Surrogate-model predictions

Task: estimate the ML-r2SCAN+rVV10 result for SrO(100) covered by NdSe(100) (remark: this method failed a lab check: work of separation).
Answer: work of separation 0.62 J/m^2

Q: What does ML-r2SCAN+rVV10 give for Fm-3m Pd(110) on Pm-3n V3Sn(100)?
A: The work of separation is 4.54 J/m^2.